{"compound": "monoclinic Y5RhAu9", "space_group": "Cm, monoclinic", "method": "ML-DFT-r2SCAN", "bulk modulus [GPa]": 107}
{"compound": "monoclinic Sr2ZnMoO6", "space_group": "P2_1/c, monoclinic", "method": "ML-r2SCAN+rVV10", "bulk modulus [GPa]": 153}